Machine-learning estimates, not calculations

HoRh(111) deposited on Ti<sub>3</sub>SiC<sub>2</sub>(0001)
functional: ML-r²SCAN+rVV10
work of separation: 4.21 J m⁻²